# Values estimated by a neural network for possibly hypothetical materials (not simulated directly)

| formula | space group | system | method | result |
|---|---|---|---|---|
| tetragonal Ni$_5$Be$_4$Mn (101) surface | P4/mmm, no. 123 | - | ML-RPBE | ΔE_H (RPBE) -0.6 eV |
| Nb3Rh4Zn | Pmma | (011) surface | ML-RPBE | ΔE_C (RPBE) 1.6 eV |